# Predictions of a model fitted to DFT for possibly hypothetical materials (not first-principles results)

[ML-r2SCAN with hybrid band edges] amorphous Al0.5Sr0.5O0.76N0.33 on Si (remark: a learned potential made the glass; this method failed a lab check): conduction-edge offset (Al₀.₅Sr₀.₅O₀.₇₆N₀.₃₃ relative to Si) = 0.9 eV
[ML-r2SCAN with hybrid band edges] amorphous Si0.8Ga0.2O1.38N0.35 on Ge (remark: a learned potential made the glass; this method failed a lab check): conduction-edge offset (Si₀.₈Ga₀.₂O₁.₃₈N₀.₃₅ relative to Ge) = 3.2 eV
[ML-r2SCAN with hybrid band edges] amorphous Be0.5Lu0.5O0.76N0.33 on GaN (remark: a learned potential made the glass; this method failed a lab check): conduction-edge offset (Be₀.₅Lu₀.₅O₀.₇₆N₀.₃₃ relative to GaN) = 1.4 eV
[ML-r2SCAN with hybrid band edges] amorphous Sn₀.₈Sm₀.₂O₁.₃₈N₀.₃₅/GaN stack (remark: a learned potential made the glass; this method failed a lab check; 4f levels left out): conduction-edge offset (Sn₀.₈Sm₀.₂O₁.₃₈N₀.₃₅ relative to GaN) = -0.7 eV